# Predictions of a model fitted to DFT (not first-principles results)

ML-r2SCAN run on cubic InZn [Pm-3m, No. 221] finished: bulk modulus = 56 GPa
ML-r2SCAN+rVV10 run on tetragonal CuCd₄Se₅ [I-4m2, No. 119] finished: bulk modulus = 57 GPa
ML-r2SCAN run on trigonal Sc₄InSi₃Mo₁₆C₁₆ [P3m1, No. 156] finished: bulk modulus = 258 GPa
ML-r2SCAN run on tetragonal ZrCa₂Ru₃ [P4/mmm, No. 123] finished: bulk modulus = 94 GPa
ML-r2SCAN run on orthorhombic Ru₃SnC₄ [Immm, No. 71] finished: bulk modulus = 271 GPa
ML-r2SCAN run on orthorhombic K₂AuSb [Cmcm, No. 63] finished: bulk modulus = 18.8 GPa
ML-r2SCAN run on orthorhombic Ti₂CrTc₃ [Cmmm, No. 65] finished: bulk modulus = 226 GPa
ML-r2SCAN run on trigonal Tl₃Mg₂SnF₉ [P-3m1, No. 164] finished: bulk modulus = 68 GPa
ML-r2SCAN+D4 run on orthorhombic SbTaO₄ [Pnma, No. 62] finished: bulk modulus = 76 GPa
ML-r2SCAN run on trigonal BaLa₄Ce₄O₁₅ [P-3, No. 147] finished: bulk modulus = 143 GPa
ML-r2SCAN run on tetragonal Pd₅Zn₂ [I4/mmm, No. 139] finished: bulk modulus = 169 GPa
ML-r2SCAN run on cubic Cr₃Pd₂₀P₆ [Fm-3m, No. 225] finished: bulk modulus = 169 GPa
ML-r2SCAN+rVV10 run on BiSbAs [Cm] finished: bulk modulus = 35.9 GPa
ML-r2SCAN run on cubic Mg₃Al₁₅Rh₂ [Fm-3m, No. 225] finished: bulk modulus = 94 GPa
ML-PBEsol run on hexagonal Nb₂AlB₆ [P6/mmm, No. 191] finished: bulk modulus = 259 GPa
ML-r2SCAN run on tetragonal CaYMn₄Ge₄ [P4/mmm, No. 123] finished: bulk modulus = 75 GPa